NaP₂ has an ML-estimated thermal conductivity of approximately 0.0209 W/(cm K).